PbTh2O2 (space group I4/mmm)
functional: ML-r2SCAN
imaginary part of the interband dielectric function at 1 eV: 7.0

CuCo8LiS16 (space group #216)
functional: ML-r2SCAN
imaginary part of the interband dielectric function at 1 eV: 11.3

Sc4C2Se (space group #166)
functional: ML-r2SCAN
imaginary part of the interband dielectric function at 1 eV: 9.5

Sm3Fe4Ge12Ru3 (space group #20)
functional: ML-r2SCAN
imaginary part of the interband dielectric function at 1 eV: 25.2

PtPdYGe2 (space group #225)
functional: ML-r2SCAN
imaginary part of the interband dielectric function at 1 eV: 26.9

HfNi2Au (space group I4/mmm)
functional: ML-r2SCAN
imaginary part of the interband dielectric function at 1 eV: 12.6

Pt6RuIr2Mg5La2 (space group #8)
functional: ML-r2SCAN
imaginary part of the interband dielectric function at 1 eV: 42.7

Y2Ta3Te2H (space group Cmcm)
functional: ML-r2SCAN
imaginary part of the interband dielectric function at 1 eV: 21.1

PPt5B (space group P4/mmm)
functional: ML-r2SCAN
imaginary part of the interband dielectric function at 1 eV: 27.8

Ta2Pd5Ca2 (space group #123)
functional: ML-r2SCAN
imaginary part of the interband dielectric function at 1 eV: 35.2

ZrNb2N (space group P4/nmm)
functional: ML-r2SCAN
imaginary part of the interband dielectric function at 1 eV: 48.1

Mn5Ge (space group #65)
functional: ML-r2SCAN
imaginary part of the interband dielectric function at 1 eV: 30.8